compound, theory, n-type Schottky barrier [eV]
interface between Zn(0001) and BiOCl(001), ML-r²SCAN+rVV10 with HSE06 band edges, -0.02
interface between Re(0001) and BaO(001), ML-r²SCAN+rVV10 with HSE06 band edges, 0.95